Machine-learning estimates, not calculations

estimated r²SCAN+rVV10 predicts that Ru2B3(10-10)/AgAlO2(10-10) (remark: this method failed a lab check: work of separation) has a work of interfacial separation of 2.59 J m-2.
estimated r²SCAN+rVV10 gives Ni(110)/ferroelectric orthorhombic HfO2(110) (remark: this method failed a lab check: work of separation) a work of interfacial separation of 2.57 J m-2.
estimated r²SCAN+rVV10 gives FeSn(0001)/Hf3Al3C5(0001) a work of interfacial separation of 2.52 J m-2.
estimated r²SCAN+rVV10 gives MoN(10-11)/Pt3Ge(112) a work of interfacial separation of 3.23 J m-2.
estimated r²SCAN+rVV10 predicts that Nb(110)/HfSiO4(101) (remark: this method failed a lab check: work of separation) has a work of interfacial separation of 2.03 J m-2.
estimated r²SCAN+rVV10 predicts that Fm-3m Co2MnSi(111) on I-42d CuGaSe2(110) (remark: this method failed a lab check: work of separation) has a work of interfacial separation of 2.12 J m-2.
estimated r²SCAN+rVV10 predicts that CoSi2(111) with a Re(0001) overlayer (remark: this method has passed no lab check, and failed one on pairs that react) has a work of separation (WoS) of 4.42 J m-2.
estimated r²SCAN+rVV10 gives SrF2(111)/YSF(0001) a work of interfacial separation of 0.98 J m-2.
estimated r²SCAN+rVV10 predicts that Nb3Pt(110)/MgPd(110) has a work of interfacial separation of 3.16 J m-2.
estimated r²SCAN+rVV10 predicts that Ir(111)/Pt2Si(100) has a work of interfacial separation of 4.02 J m-2.
estimated r²SCAN+rVV10 predicts that Nb2C(0001) with an Al(001) overlayer (remark: this method has passed no lab check, and failed one on pairs that react) has a work of separation (WoS) of 4.3 J m-2.
estimated r²SCAN+rVV10 gives AuSn(0001)/LuMg(111) a work of interfacial separation of 3.83 J m-2.
estimated r²SCAN+rVV10 predicts that Fm-3m Rb2PtCl6(110) on Pmc21 ScAlN2(110) [wurtzite (10-10)] has a work of interfacial separation of 0.62 J m-2.
estimated r²SCAN+rVV10 predicts that W2C(101) with a Pb(111) overlayer (remark: this method has passed no lab check, and failed one on pairs that react) has a work of separation (WoS) of 2.18 J m-2.
estimated r²SCAN+rVV10 predicts that Pd(110)/As2Se3(010) (remark: this method failed a lab check: work of separation) has a work of interfacial separation of 2.18 J m-2.
estimated r²SCAN+rVV10 gives WC(11-20)/HfO2(011) (Pbca) (remark: this method failed a lab check: work of separation) a work of interfacial separation of 2.38 J m-2.
estimated r²SCAN+rVV10 gives ZnO(0001)B/RbCl(100) a work of interfacial separation of 0.82 J m-2.
estimated r²SCAN+rVV10 predicts that BaMgF4(010)/FeSe2(101) has a work of interfacial separation of 0.3 J m-2.
estimated r²SCAN+rVV10 gives SrSn2As2(0001)/Ba2ZnBi2(110) (remark: this method failed a lab check: work of separation) a work of interfacial separation of 0.45 J m-2.
estimated r²SCAN+rVV10 predicts that Ni(001) on Nb-ended NbB2(0001) (aluminium diboride structure) (remark: this method has passed no lab check, and failed one on pairs that react) has a work of separation (WoS) of 5.38 J m-2.
estimated r²SCAN+rVV10 predicts that P2/c MgWO4(010) on R-3m NaTlO2(10-14) has a work of interfacial separation of 0.73 J m-2.
estimated r²SCAN+rVV10 predicts that tetragonal MoO2(100)/PbS(111) (remark: this method failed a lab check: work of separation) has a work of interfacial separation of 0.46 J m-2.
estimated r²SCAN+rVV10 gives Co(0001) on C(111) (diamond structure) (remark: this method failed its lab check) a work of separation (WoS) of 2.39 J m-2.
estimated r²SCAN+rVV10 predicts that RuO2(110)/Rh2S3(100) (remark: this method failed a lab check: work of separation) has a work of interfacial separation of 1.46 J m-2.
estimated r²SCAN+rVV10 predicts that 4H SiC(0001)B on R-3m RbSmO2(0001) has a work of interfacial separation of 0.73 J m-2.
estimated r²SCAN+rVV10 predicts that B-terminated ScB2(0001) with a CuPd(110) overlayer (remark: this method has passed no lab check, and failed one on pairs that react) has a work of separation (WoS) of 4.28 J m-2.
estimated r²SCAN+rVV10 gives ThP(100)/CuS2(100) a work of interfacial separation of 1.89 J m-2.
estimated r²SCAN+rVV10 predicts that Ta(110)/In(101) has a work of interfacial separation of 2.82 J m-2.
estimated r²SCAN+rVV10 predicts that Pd2Ge(11-21)/TlSbTe2(11-20) (remark: this method failed a lab check: work of separation) has a work of interfacial separation of 1.01 J m-2.
estimated r²SCAN+rVV10 gives SrHfO3(101)/tetragonal PbTiO3(100) a work of interfacial separation of 3.03 J m-2.
estimated r²SCAN+rVV10 gives NiSi3P4(101)/AgCoO2(0001) a work of interfacial separation of 2.29 J m-2.
estimated r²SCAN+rVV10 gives Li2CO3(001) with a W(110) overlayer (remark: this method failed a lab check: a work of adhesion's change between two substrates) a work of separation (WoS) of 0.47 J m-2.